ML estimates for real and hypothetical materials (not calculations).

Calculations on the (100) surface of SrHfO3 in Pnma (from the bulk band edges) with ML-r2SCAN yield an ionization energy of 6.7 eV.